| crystal | symmetry | method | 66 component of the elastic stiffness tensor in Voigt notation [GPa] |
|---|---|---|---|
| Ga5Pt2O12 | C2/m, No. 12 | ML-r2SCAN meta-GGA | 66.9 |